Values estimated by a neural network for known or invented materials.

Ca<sub>8</sub>HfSn<sub>10</sub>Pd<sub>5</sub> in No. 123 by ML-r²SCAN => reflectance (450 nm) 49.0 %
ScPd5Al2 in Pbam by ML-r²SCAN => reflectance (450 nm) 52.7 %